Machine-learning estimates, not calculations

| compound | method | work of separation [J/m²] |
|---|---|---|
| Ta(100) [Im-3m] deposited on Cu3Au(110) [Pm-3m] | estimated r2SCAN+rVV10 | 3.98 |